Surrogate-model predictions.

* copper aluminium disulphide (CuAlS2) (space group #146), Al antisite on the Cu site (Al_Cu): ML-r²SCAN with HSE06 band edges (remark: further charges may be stable) charge-state transition level (+1/0) referenced to the VBM 1.83 eV